Surrogate-model predictions

According to surrogate HSE06 hybrid DFT, the complex formed by a Li interstitial and Fe on the Hf site in baddeleyite-type hafnia (remark: shallow levels aren't counted) has an acceptor ionization energy (0/-) of 2.93 eV.